Compound & Symmetry & Case & Functional & Remark & Result \\
\hline
LuMo(PO$_{4}$)$_{3}$ (02-21) & R3c & - & ML-r²SCAN & - & surface formation energy 0.90 J/m2 \\
Bi$_{3}$Hf in contact with a-ZrO$_{2}$ & - & - & ML-r²SCAN & a learned potential made the glass & unrelaxed work of separation 1.17 J/m2 \\
BaI$_{2}$(100) [Pnma] with a Cr(111) [Im-3m] overlayer & - & - & ML-r2SCAN+rVV10 with HSE06 band edges & this method failed a lab check & Schottky barrier height for electrons 1.03 eV \\
Sr$_{4}$Ta$_{2}$TiCr$_{2}$O$_{14}$ & P6$_{3}$/mmc & - & ML-r2SCAN+U & - & electron band mass 1.52 m0 \\
monolayer TiS3 on MoSi2(110) & - & - & ML-r2SCAN+rVV10 with HSE06 band edges & this method failed a lab check & Schottky barrier height for electrons 0.16 eV \\
Ca$_{3}$Zn$_{2}$Sb$_{4}$ & C2/m & - & ML-r2SCAN+rVV10 & - & estimated bandgap energy 0.00 eV \\
AcGaF$_{6}$ & R-3m & - & ML-HSE & - & estimated bandgap energy 8.59 eV \\
Ca$_{5}$Ga$_{2}$Sb$_{6}$ & Pbam & C at the Sb position & ML-r2SCAN+rVV10 with HSE06 band edges & further charges may be stable & transition level ε(0/-1) measured from the VBM 0.00 eV \\
Nb in W at 650 K & - & - & ML-r²SCAN & - & Gibbs free energy of grain boundary segregation -0.32 eV \\
ZrPtSi & F-43m & Al at the Si position, at the allowed chemical potentials that minimize its formation energy & ML-r2SCAN with HSE06 band edges & further charges may be stable & midgap formation energy -0.15 eV \\
Ni$_{7}$GeO$_{12}$ & P2$_{1}$/c & - & ML-r2SCAN, quasi-harmonic to first order & - & direction-averaged linear expansion coefficient α$_{L}$(300 K) computed with the r2SCAN functional 7.0 ×10⁻⁶ K⁻¹ \\
glassy Na$_{0.51}$Al$_{0.49}$O$_{0.99}$ & - & - & ML-r2SCAN+rVV10 & a learned potential made the glass & density 2.62 g/cm^3 \\
Zr2Sc7N9 & Cmmm & (131) surface & ML-r²SCAN & - & DFT-r2SCAN adsorption energy of atomic oxygen -0.31 eV \\
HfMnNi$_{4}$ & F-43m & - & ML-r²SCAN & - & formation energy per atom -0.38 eV atom⁻¹ \\
Sr6In7Sn4Rh3 & P6/mmm & - & ML-r²SCAN & - & shear modulus μ 29.9 GPa \\
Mg$_{6}$AgAl$_{2}$ (11-22) & P-62m & - & ML-RPBE & - & O adsorption energy (RPBE) -1.88 eV \\